Estimated by a model fitted to DFT

ML-estimated r2SCAN+rVV10 run on TiW(111) [bcc (111)]/Na(111) junction finished: ideal work of separation = 1.23 J/m2
ML-estimated r2SCAN+rVV10 run on P63/mmc Co(0001) on I-42d ZnCN2(110) (remark: this method failed a lab check: work of separation) finished: ideal work of separation = 0.96 J/m2
ML-estimated r2SCAN+rVV10 run on SrHfO3(001)/BiOF(001) junction finished: ideal work of separation = 1.18 J/m2
ML-estimated r2SCAN+rVV10 run on 4H SiC(0001)B on Pmc21 AlGaN2(010) [wurtzite (10-10)] finished: ideal work of separation = 3.24 J/m2
ML-estimated r2SCAN+rVV10 run on YB6(111)/PtSe2(0001) junction finished: ideal work of separation = 0.67 J/m2
ML-estimated r2SCAN+rVV10 run on P6422 TaSi2(0001) on P63/mmc Tm(0001) finished: ideal work of separation = 3.55 J/m2
ML-estimated r2SCAN+rVV10 run on NaCl(100)/Ba2CaWO6(110) junction finished: ideal work of separation = 0.49 J/m2
ML-estimated r2SCAN+rVV10 run on Zr(0001) on NaTaO3(001) (remark: this method failed a lab check: a work of adhesion's change between two substrates) finished: ideal work of separation = 2.3 J/m2
ML-estimated r2SCAN+rVV10 run on Fm-3m Ca(111) on Pm-3m YZn(100) finished: ideal work of separation = 1.85 J/m2
ML-estimated r2SCAN+rVV10 run on Cr3C2(001)/Ta3S2(010) junction finished: ideal work of separation = 1.75 J/m2
ML-estimated r2SCAN+rVV10 run on hexagonal YSi2(10-10)/KSnAs(10-10) junction (remark: this method failed a lab check: work of separation) finished: ideal work of separation = 0.78 J/m2
ML-estimated r2SCAN+rVV10 run on Ni(111) on VB(111) (remark: this method has passed no lab check, and failed one on pairs that react) finished: ideal work of separation = 5 J/m2
ML-estimated r2SCAN+rVV10 run on Fm-3m RbCl(110) on Fm-3m SrO(100) finished: ideal work of separation = 0.29 J/m2
ML-estimated r2SCAN+rVV10 run on ThSe2(101)/ZrCoBi(110) junction finished: ideal work of separation = 1.67 J/m2
ML-estimated r2SCAN+rVV10 run on Rh(111)/Ba3MgNb2O9(0001) junction (remark: this method failed a lab check: work of separation) finished: ideal work of separation = 1.23 J/m2
ML-estimated r2SCAN+rVV10 run on CaF2(110)/K2Pt(110) junction finished: ideal work of separation = 0.78 J/m2